ML estimates for known or invented materials.

Within ML-r²SCAN+rVV10, a (201)-oriented tetragonal Ti2CuZn surface (P4/mmm) is found to have a work function of 4.1 eV. Within ML-r²SCAN+rVV10, NaI (110) covered by LuPd (110), fit 3 (remark: this method failed a lab check) is found to have a W_sep of 0.6 J m⁻². the β-Al1.25In0.25Ga0.5O3/β-Ga1.75Al0.25O3 heterojunction, strained to β-In0.25Ga1.75O3 (001) was studied in an ML model of a dielectric-dependent hybrid+SOC (remark: this method failed a lab check), where its conduction-band offset (second layer minus the first layer) equals -0.5 eV. Within ML-hybrid DFT (HSE06), tetragonal CsKNa2Li12Ge4O16 (I4/m) is found to have a predicted E_gap of 5.8 eV. ErAu on AlN(10-10) was studied in ML-DFT (r2SCAN), where its interface energy E_int equals 1.1 J m⁻². Within ML-r²SCAN with HSE06 band edges, a fluorine substitutional on selenium (FSe) in hexagonal Mg13Se7S6 (P6_3) (under the most favorable growth conditions for the defect) (remark: further charges may be stable) is found to have a defect formation enthalpy with the Fermi energy at midgap of 0.7 eV. a (001)-oriented tetragonal Cu2PtAl surface (I-4m2) was studied in ML-DFT (r2SCAN), where its E_surf equals 1.8 J m⁻². CoMn in contact with a-SiO2 was studied in ML-DFT (r2SCAN) (remark: a learned potential made the glass; this method failed a lab check), where its effective work function (EWF) equals 4.2 eV. A neutral oxygen monovacancy (VO) in orthorhombic NiScGaO4 (Imma) (O-rich limit) was studied in ML-r²SCAN+rVV10, where its E_f equals 5.2 eV. trigonal NiInCrF6 (P312) (calculated at 300 K) was studied in ML-r²SCAN+U, where its phonon thermal conductivity of the isotopically pure crystal equals 1.5 W/(m·K). HfNb2Mo3 (P4/mmm) was studied in ML-DFT (r2SCAN), where its formation enthalpy equals 0.0 eV per atom. Within ML-DFT (r2SCAN), Fe0.75Co0.14B0.11 amorphous alloy (remark: a learned potential made the glass) is found to have a mass density ρm of 7.6 g cm⁻³. orthorhombic Nb2V2Ni2S11 (Fmmm) was studied in ML-r²SCAN+rVV10, where its predicted E_gap equals 0.0 eV. Within ML-DFT (r2SCAN), amorphous Ti78Co22 oxide (remark: a learned potential made the glass) is found to have a dielectric constant κ (static) of 28. Within ML-r²SCAN+rVV10, ScPdSb (110) covered by GaSe (0001) [P6_3/mmc] (remark: this method failed a lab check) is found to have a W_sep of 0.4 J m⁻². Within ML-HSE06+SOC, the Ga0.8125Al0.1875P/Si heterojunction, strained to GaAs (001) (remark: this method failed a lab check) is found to have a conduction-band offset (second layer minus the first layer) of -0.6 eV. a-Si0.63P0.21La0.16O2.025 was studied in ML-r²SCAN+rVV10 (remark: a learned potential made the glass), where its mass density ρm equals 3.0 g cm⁻³. tetragonal Ta4CuMg (I422) was studied in ML-DFT (r2SCAN), where its predicted E_gap equals 0.0 eV. a-Sb0.09Te0.47Se0.44 was studied in ML-hybrid DFT (HSE06) (remark: a learned potential made the glass), where its predicted band gap (tail states excluded) equals 1.3 eV. Within ML-DFT (r2SCAN), a-Ni0.21B0.43N0.1H0.26 (2.484 g/cm3) (remark: a learned potential made the glass) is found to have a dielectric constant κ (static) of 13. Within ML-r²SCAN with HSE06 band edges, Br vacancy in Hg(OH)Br (Pnma) (remark: further charges may be stable) is found to have a (+1/0) level relative to the valence band maximum of 2.2 eV. BAs (001) with a LaB6 overlayer was studied in ML-r²SCAN with HSE06 band edges (remark: this method failed a lab check), where its electron Schottky barrier equals 1.2 eV. Within ML-DFT (r2SCAN), orthorhombic Ti3Al9Co2Ag6 (Aea2) is found to have a plasma energy of 2.5 eV. Within ML-hybrid DFT (HSE06), LiMn4(PO4)3 (Pnma) is found to have a predicted E_gap of 4.9 eV. Within ML-r²SCAN+U, SrCaNi4O8 (I41/amd) (remark: without LO-TO splitting) is found to have a top zone-centre optical mode of 689 cm^-1. A hydrogen interstitial (H(i)) in orthorhombic Cd4OS3 (Pmn2_1) was studied in ML-hybrid DFT (HSE06) (remark: further charges may be stable), where its (+1/0) level relative to the valence band maximum equals 1.8 eV. Within ML-r²SCAN+rVV10 with HSE06 band edges, a Ca (110) contact on Ba2CaWO6 (112) (remark: this method failed a lab check) is found to have an electron Schottky barrier of 0.1 eV. P42/nmc Zn3P2(100) on P21 Te2O5(001) was studied in ML-r²SCAN+rVV10 with HSE06 band edges, where its valence-band offset (film minus the substrate) equals 2.8 eV. Within ML-DFT (r2SCAN), Mo3W on amorphous HfO2 (remark: a learned potential made the glass) is found to have an unrelaxed interfacial separation energy per unit area of 2.8 J m⁻². The neutral vacancy (VLa) in cubic La (lanthanum metal) (Fm-3m) (La-rich limit) was studied in ML-DFT (r2SCAN), where its E_f equals 1.4 eV. Within ML-DFT (r2SCAN), hexagonal Ba7H12Br2 (P-6) is found to have a hole effective mass mh* of 4 m₀. Within ML-DFT (r2SCAN), the (10-10) surface of ZrO2 (P3221) (from the bulk band edges) is found to have an ionization potential of 7.8 eV.